cubic KMgF3(100) deposited on orthorhombic Na3AgO2(110) was studied in ML-r²SCAN+rVV10 with HSE06 band edges, where its valence band discontinuity ΔE_v (positive if higher in KMgF3) equals -5.42 eV.
Within ML-HSE, amorphous As57Al22Ta21 oxide (remark: a learned potential made the glass) is found to have a predicted bandgap energy with band tails included of 4.71 eV.
the GaSb–In0.25Al0.75As0.375Sb0.625 heterointerface on a (001) InP substrate was studied in ML-HSE06 with spin–orbit coupling (remark: this method failed a lab check), where its valence band discontinuity ΔE_v (positive if higher in GaSb) equals 0.58 eV.
Pnma PtSi(100) on P63/mmc MoTe2(0001) was studied in ML-r²SCAN+rVV10 (remark: this method failed a lab check), where its ideal work of separation equals 0.80 J/m2.